Approximate values: calculated results with some random noise added.

The approximate HSE06 functional places the E$_{bind}$ (neutral defects, positive means attraction) for Ca on Y's site next to Si on Y's site in cubic Y2O3 (Ia-3) at about 4.9 eV.
We report the approximate HSE06 charge-state transition level (2+/+) under the CBM for a niobium-on-hafnium substitution next to interstitial hydrogen in monoclinic hafnium(IV) oxide as 2.43 eV.
When 1L HfSe$_{2}$ supported on MoSi$_{2}$(110) is treated with approximate r2SCAN+rVV10, the ideal work of separation (unrelaxed) is about 0.6 J/m2.
Estimated ideal work of separation (unrelaxed) for 1L SnS supported on TaS$_{2}$ (approximate r2SCAN+rVV10): 0.53 J/m2.
For the E$_{bind}$ (Fermi energy at the conduction band edge, positive means attraction) of Al on Si's site next to C on Si's site in diamond cubic Si (Fd-3m), approximate HSE06 yields 0.33 eV.
Within approximate r2SCAN+rVV10 with HSE06 band edges, the valence band lineup (film measured from the substrate) for F-43m ErAuSn(110) on P-4m2 InGaAs2(112) [zincblende (110)] (remark: 4f levels left out) comes to about 1.1 eV.
According to approximate r²SCAN, the lowest energy found relative to the nearest-neighbour configuration for defects 3.23 Å apart in charge state +1 for an indium-on-zinc substitution next to a sulfur-on-oxygen substitution in wurtzite zinc monoxide equals about -0.31 eV.
